Estimated by a model fitted to DFT

According to ML-HSE06, La on the Ti sublattice as a nearest neighbour of the Ga-on-O substitution in antiferrodistortive SrTiO3 (remark: shallow levels aren't counted) has a transition level above valence band (0/-1) of 2.47 eV.

According to ML-HSE06, a complex of a P atom occupying an As site and substitutional Sb on the Ga sublattice in zinc-blende GaAs (remark: shallow levels aren't counted) has an energy of the +2/+1 transition above the valence band top of 1.2 eV.

At the ML-estimated HSE06 level, the P_N substitutional defect adjacent to the Ag-on-Ga substitution in wurtzite GaN shows a pair binding energy at total charge +2 of 1.91 eV.

According to ML-HSE06, S on Ge's site next to Zn on Ge's site in Ge-I has a binding energy (positive if they attract) (between neutral defects) of 2.47 eV.

At the estimated HSE06 level, Pt in interstitial configuration in the +1 charge state in GaP (F-43m) (zinc-blende) shows a migration barrier of 0.55 eV.

At the ML-HSE06 level, a nearest-neighbor pair of a Cl_C substitution and Cl on the C site in 3C-SiC shows a fixed-charge binding energy (q = +3) of -0.26 eV.

At the surrogate r2SCAN level, Ta in interstitial configuration in the +2 charge state in β-Ga2O3 shows an energy barrier for diffusion (excluding formation) of 1.22 eV.

At the estimated HSE06 level, Nb hopping via vacancies in Y2O3 (Ia-3) (bixbyite, on Y's site, paired with a vacancy of Y, charge -1) shows a diffusion barrier of 3.3 eV.

At the ML-estimated r2SCAN level, the Se_As-V_As pair, q = -2 in In0.5Ga0.5As, with In and Ga in alternate (001) planes (the real alloy is mostly random) shows a diffusion barrier of 2.59 eV.

At the estimated HSE06 level, Ag on Mg's site next to Ge on Mg's site in rock-salt MgO shows an association energy for Ag_Mg(-1) + Ge_Mg(-1) → Ag_Mg–Ge_Mg(-2) of -0.07 eV.

According to ML-HSE06, a complex of a F atom occupying an O site and Zr substituting for Si in zircon-type HfSiO4 (remark: shallow levels aren't counted) has a location of ε(+2/+1) above the valence band edge of 0.03 eV.

According to ML-r2SCAN, S_Ag + V_Ag complex in Ag (Fm-3m) (fcc) has a migration barrier of 0.69 eV.

According to ML-estimated HSE06, carbon substituting for oxygen next to tin replacing an aluminum atom in α-Al2O3 (remark: shallow levels aren't counted) has a +3/+1 level, VBM-referenced of 2.46 eV.

According to estimated HSE06, a single F atom replacing O and interstitial Hf side by side in Hf0.5Zr0.5O2 in hafnia's polar orthorhombic form, with Hf and Zr in alternate (001) planes has a complex binding energy for total charge +3 of -0.22 eV.

At the estimated r2SCAN level, N migration by the vacancy mechanism in ZnS (F-43m) (zinc-blende, on S's site, paired with a vacancy of S, charge -1) shows a kinetic barrier to long-range diffusion of 2.57 eV.

At the ML-estimated HSE06 level, a complex of As in place of one P atom and interstitial H in zinc-blende InP shows a binding energy (positive if they attract) (As_P(0) + H_i(+1) → As_P–H_i(+1)) of 0.19 eV.

According to ML-estimated r2SCAN, Co in interstitial configuration, q = 0 in zinc-blende GaSb has an activation energy for migration of 0.28 eV.

According to ML-predicted HSE06, the Zr vacancy paired with a Cu atom at an interstitial site in monoclinic ZrO2 has a neutral binding energy of 6.19 eV.

At the ML-predicted HSE06 level, interstitial Ti atoms in the 0 charge state in HfO2 (P21/c) (monoclinic) shows a migration energy of 2.54 eV.

At the ML-predicted HSE06 level, the +1 state of vacancy-assisted H on Si sites (with V_Si) in Si (Fd-3m) (diamond-cubic) shows a kinetic barrier to long-range diffusion of 1.63 eV.

According to ML-HSE06, a single Se vacancy as a nearest neighbour of the Hf-on-W substitution in bulk 2H-WSe2 has a complex binding energy for total charge -2 of 0.32 eV.

According to estimated HSE06, a single F atom replacing O as a nearest neighbour of Fe on the Si sublattice in α-quartz SiO2 has a fixed-charge binding energy (q = +1) of 0.82 eV.

According to ML-HSE06, La occupying one Al site directly beside one B atom in place of a host Al atom in wurtzite AlN (P63mc) has a neutral-state association energy of 0.59 eV.

According to estimated HSE06, a S_O substitution next to a S_O substitution in bixbyite In2O3 has an energy lowering upon pairing, S_O(+2) + S_O(+2) → S_O–S_O(+4) of -0.2 eV.

According to ML-estimated HSE06, B on Si's site next to interstitial C in SiGe, ordered as zinc blende (the real alloy is random) has a binding energy of the -1 complex of 0.77 eV.

According to estimated HSE06, Ta at a site normally held by W adjacent to a single Sb atom replacing W in tungstenite (WS2) (P63/mmc) (remark: shallow levels aren't counted) has an energy of the -1/-2 transition above the valence band top of 0.33 eV.

According to estimated HSE06, the B-on-C substitution with one Cr atom in an interstitial position as its nearest neighbour in diamond has a binding energy for E_F pinned at mid-gap of 1.95 eV.

At the ML-r2SCAN level, Hf on interstitial sites in the +2 charge state in rutile TiO2 shows a migration enthalpy of 1.92 eV.

At the surrogate HSE06 level, Sc on the Si sublattice and substitutional Mg on the Si site side by side in β-Si3N4 (remark: shallow levels aren't counted) shows a ε(+1/0) measured down from the conduction band edge of 5.49 eV.

According to ML-estimated HSE06, substitutional Cl on the O site in the first coordination shell of a single O interstitial in hexagonal La2O3 (remark: shallow levels aren't counted) has a +3/+1 thermodynamic level (from VBM) of 0.84 eV.

According to surrogate HSE06, the Ga_Ca-Zn_Ca complex in fluorite CaF2 (remark: shallow levels aren't counted) has a +1/-1 level, VBM-referenced of 7.05 eV.

According to ML-predicted HSE06, C on N's site next to Zr on B's site in BN (F-43m) (remark: shallow levels aren't counted) has a 0/-1 thermodynamic level (from VBM) of 5.63 eV.